Estimates for ideal, clean interfaces

[ML-estimated r2SCAN+rVV10] RbF(100) (Fm-3m)/SnO(001) (P4/nmm): work of separation = 0.17 J/m²
[ML-estimated r2SCAN+rVV10] SrPd5(11-21) (P6/mmm)/VIr3(111) (Pm-3m): work of separation = 3.66 J/m²
[ML-estimated r2SCAN+rVV10] WSi2(001) (I4/mmm)/YPt2(111) (Fd-3m): work of separation = 3.88 J/m²
[ML-estimated r2SCAN+rVV10] TiN(100) (Fm-3m)/LuMg(100) (Pm-3m): work of separation = 1.95 J/m²